Estimates, from a fitted model

Table. ML-estimated E_g [eV].
CaIn2Te4 | 1.20
EuCo₂GeO₄ | 1.68
HoH₉N₃Cl₃ | 5.65
Gd₀.₆₆Sc₁.₃₄Se₃ | 1.14
ZnCr2Se3.92Zr0.08 (Fd-3m) | 1.29
ScCo₅O₈(OH)₂ | 1.81
RbPbI₀.₄Br₂.₆ (Pnma) | 2.46
SmSO₄Cl | 6.32
SnSe₀.₄S₁.₆ | 1.91
CaNiSeO | 1.08
Na₃O₄ | 2.00
Rb9Cr13S24 | 1.38
KNa11V4O16 | 3.65
Br₉Cl₃PbSe₂ | 2.27
LiBeP0.92V0.08O4 | 4.23
SrSi₃GeO₉ | 6.59